Calculated results with some random noise added

- wurtzite GaN, Mn_{Ga} center: approximate DFT-HSE06 (−/0) level's depth below the conduction band minimum 1.44 eV
- cubic diamond (C), (V_{C} + Be_{C}) complex: approximate DFT-HSE06 (0/+) level's depth below the conduction band minimum 4.95 eV
- hafnon (HfSiO4), (V_{O} + B_{Si}) complex: approximate DFT-HSE06 (0/+) level relative to the valence band maximum 4.93 eV
- 2H-AlN, (Zr_{Al} + B_{Al}) complex: approximate DFT-HSE06 (0/+) level relative to the valence band maximum 4.75 eV
- A-type La2O3, (H_{i} + Sr_{La}) complex: approximate DFT-HSE06 pairing energy (neutral defects, energy released on pairing) 4.83 eV
- monoclinic HfO2, (Zr_{Hf} + Al_{Hf}) complex: approximate DFT-HSE06 pairing energy (Al_{Hf}^0 + Zr_{Hf}^0 → (Al_{Hf}–Zr_{Hf})^0, energy released on pairing) -0.05 eV
- 4H-SiC, (Si_{C} + Ge_{Si}) complex: approximate DFT-HSE06 (remark: Ge_Si–Si_C(+1) can rearrange into a lower defect; Ge_Si–Si_C(0) can rearrange into a lower defect) (0/+) level relative to the valence band maximum 0.11 eV
- diamond-cubic Ge (space group Fd-3m), (Si_{Ge} + In_{Ge}) complex: approximate DFT-HSE06 pairing energy (neutral defects, energy released on pairing) -0.03 eV
- zinc-blende GaP (space group F-43m), N on P's site next to O on P's site: approximate DFT-HSE06 pairing energy (N_{P}^0 + O_{P}^- → (N_{P}–O_{P})^-, energy released on pairing) -0.11 eV
- α-Al2O3 (space group R-3c), Ga on Al's site next to Hf on Al's site: approximate DFT-HSE06 (−/+) level relative to the valence band maximum 6.4 eV
- BN (space group F-43m), Si_{B} center: approximate DFT-HSE06 (−/+) level relative to the valence band maximum 6.07 eV
- zircon-type ZrSiO4, (V_{Zr} + V_{O}) complex: approximate DFT-HSE06 (remark: the host may rearrange around v_O–v_Zr(+3); v_O–v_Zr(+3) may not be converged; the host may rearrange around v_O–v_Zr(+2); v_O–v_Zr(+2) may not be converged) (2+/3+) level relative to the valence band maximum 0.81 eV
- Si2N2O (space group Cmc21), Al on Si's site next to C on N's site: approximate DFT-HSE06 pairing energy (Al_{Si}^- + C_{N}^0 → (Al_{Si}–C_{N})^-, energy released on pairing) -0.3 eV
- HfZrO4 (space group Pc), (V_{Zr} + Ta_{Hf}) complex, atomically ordered alloy: approximate DFT-HSE06 (remark: Ta_Hf–v_Zr can rearrange into a lower defect) (3−/−) level relative to the valence band maximum 2.05 eV
- baddeleyite (ZrO2), (Ga_{Zr} + Al_{Zr}) complex: approximate DFT-HSE06 pairing energy (EF = Ev + Eg/2, energy released on pairing) -0.15 eV
- diamond cubic Si (space group Fd-3m), Sn on Si's site next to interstitial Li: approximate DFT-HSE06 pairing energy (neutral defects, energy released on pairing) 0.05 eV
- MgO (space group Fm-3m), B on Mg's site next to Ga on Mg's site: approximate DFT-HSE06 pairing energy (B_{Mg}^+ + Ga_{Mg}^- → (B_{Mg}–Ga_{Mg})^0, energy released on pairing) 1.17 eV
- 2H-WS2 (space group P63/mmc), C on S's site next to a vacancy of W: approximate DFT-HSE06 pairing energy (p-type limit, EF = Ev, energy released on pairing) 1.44 eV
- Cu2O (space group Pn-3m), Cl diffusing interstitially, cuprite, q=-1: approximate DFT-r2SCAN (remark: The lowest form's or the saddle's largest moves, in the smaller cell and then in HSE06, add up to over 0.8 Å, so HSE06's value is less sure) ΔEm for 3D migration 0.41 eV
- alpha-quartz SiO2 (space group P3221), Al on Si's site next to Mg on Si's site: approximate DFT-HSE06 (remark: the host may rearrange around Al_Si–Mg_Si(+1); the host may rearrange around Al_Si–Mg_Si(0)) (0/+) level relative to the valence band maximum 1.65 eV
- WSe2 (space group P6_3/mmc), K diffusing interstitially, bulk 2H, q=+1: approximate DFT-HSE06 (remark: r2SCAN's barrier changed by -0.31 eV from the smaller supercell to the larger, so it may not be converged in the cell's size) migration barrier in the (0 0 1) plane 1.84 eV
- SiGe (space group F-43m), vanadium diffusing interstitially, ordered zinc-blende, q=+2, unpaired electrons: 3: approximate DFT-r2SCAN ΔEm for 3D migration 1.84 eV
- cubic Sc2O3, V_{Sc} center: approximate DFT-HSE06 (remark: the host may rearrange around v_Sc(+1)) (0/+) level relative to the valence band maximum 1.4 eV
- wurtzite ZnO (space group P63mc), Cu on Zn's site next to Li on Zn's site: approximate DFT-HSE06 (−/0) level relative to the valence band maximum 0.86 eV